Values estimated by a neural network for known or invented materials (not first-principles results)

Compound  Symmetry  Functional  ω_max [cm^-1]
Cr4 Si3  #62  ML-r2SCAN  460
Ag2 Ga1 Ni1  #123  ML-r2SCAN  219
C15H16N2  #2  ML-r2SCAN  3239
Na2ZnSiSe4  P-1  ML-r²SCAN+rVV10  458